{"compound": "Au (111)/LiF (100)", "method": "ML-r2SCAN+rVV10", "remark": "this method failed a lab check", "ideal work of separation (W_sep) [J m-2]": 0.42}
{"compound": "NiSi (011)/TeO₂ (101) interface", "method": "ML-r2SCAN+rVV10 with HSE06 band edges", "remark": "this method failed a lab check", "electron injection barrier [eV]": 1.38}
{"compound": "monoclinic Au (gold)", "space_group": "C2/m, #12", "system": "dilute Bi dopant", "method": "ML-r2SCAN+rVV10", "solution energy relative to the elemental solute [eV]": 0.70}
{"compound": "Fm-3m CaS(100) on P213 RuSi(100)", "method": "ML-r2SCAN+rVV10", "remark": "this method failed a lab check", "ideal work of separation (W_sep) [J m-2]": 1.33}